Surrogate-model predictions

According to surrogate r2SCAN+rVV10, P6/mmm YCo5(11-21) on P63/mmc Zr(10-11) has a work of separation of 4.22 J/m². According to surrogate r2SCAN+rVV10, the orthorhombic ZrGe2(021)/tetragonal ZnF2(100) interface (remark: this method failed a lab check: work of separation) has a work of separation of 0.64 J/m². At the surrogate r2SCAN+rVV10 level, the rhombohedral Ni3Se2(01-12)/D8m W5Si3(110) interface shows a work of separation of 2.36 J/m². At the surrogate r2SCAN+rVV10 level, Pm-3m Fe4N(100) on P63/mmc AlTi4N3(0001) shows a work of separation of 5.07 J/m². According to surrogate r2SCAN+rVV10, the hexagonal ZrNi3(0001)/L12 NbRh3(111) interface has a work of separation of 5.44 J/m². According to surrogate r2SCAN+rVV10, the face-centered cubic Au(111)/orthorhombic Cd2GeAs4(001) interface (remark: this method failed a lab check: work of separation) has a work of separation of 1.2 J/m². According to surrogate r2SCAN+rVV10, the cubic HfW2(110)/chalcopyrite CuBS2(101) interface (remark: this method failed a lab check: work of separation) has a work of separation of 3.22 J/m². At the surrogate r2SCAN+rVV10 level, C2/m Ni3Sn4(20-1) on Fm-3m Au(110) shows a work of separation of 2.2 J/m².